Formula, Symmetry, System, Method, Result
C14H14Br2N2OCo, P-1, -, ML-r²SCAN+rVV10, energy offset of the second conduction band from the first 0.13 eV
BaCl3Ni4O12, Im-3, neutral O vacancy defect, ML-r²SCAN, change in net spin moment caused by a single vacancy 0.353 μB
Y2HfTi3Bi6O20, P-1, -, ML-r²SCAN, E_coh (SOC) 5.42 eV/atom
CaIn2As, P4mm, -, ML-r²SCAN+rVV10, ρλ along the worst axis 128 ×10⁻¹⁶ Ω m²
SrLiGa2Ir2O9, P1, -, ML-r²SCAN, e⁻ polaron binding energy 111 meV
CaCe2Po3, Fm-3m, (1 1 0) face, ML-r²SCAN+rVV10, direction-averaged surface stress (tensile positive) 0.51 N/m
Mg2AlInCoF12, P312, -, ML-r²SCAN+U and HSE06, stiffness coefficient c12 76 GPa
Si3PH29C18O6, I2_12_12_1, -, ML-r²SCAN with spin–orbit coupling, SOC-induced conduction-band spin splitting 0.0 meV